Values estimated by a neural network for materials that may not exist.

When the cubic ZnS (110)/trigonal MgAl2C2 (0001) interface is calculated with ML-r2SCAN+rVV10 with HSE06 band edges, the valence offset (film less substrate) is -1.47 eV.
We ran ML-r2SCAN+rVV10 with HSE06 band edges on the ε-GaSe (0001)/cubic Li2Se (110) interface and found that its valence offset (film less substrate) is 0.23 eV.
We ran ML-r2SCAN+rVV10 with HSE06 band edges on I-42d AgAlS2(101) on I-42d CuGaS2(101), fit 2 and found that its valence offset (film less substrate) is -0.74 eV.
When Fm-3m RbH(100) on R-3m LiRhO2(10-14) is calculated with ML-r2SCAN+rVV10 with HSE06 band edges, the valence offset (film less substrate) is -1.14 eV.
We ran ML-r2SCAN+rVV10 with HSE06 band edges on P-3m1 Sm2O2S(0001) on Pca21 ZrO2(210) (remark: 4f levels left out) and found that its valence offset (film less substrate) is 1.18 eV.
When P-4m2 Si3Ge(110) [diamond structure (100)] on Fd-3m Si(110), fit 2 is calculated with ML-r2SCAN+rVV10 with HSE06 band edges, the valence offset (film less substrate) is 0.15 eV.
We ran ML-r2SCAN+rVV10 with HSE06 band edges on the tetragonal MgH2 (100)/monoclinic InTaO4 (110) interface and found that its valence offset (film less substrate) is 1.07 eV.
We ran ML-r2SCAN+rVV10 with HSE06 band edges on the rock-salt LiF (100)/orthorhombic PbCl2 (001) interface and found that its valence offset (film less substrate) is -2.44 eV.